RhGe [C2/m] by ML-r2SCAN meta-GGA → real part of the dielectric constant at a wavelength of 633 nm 6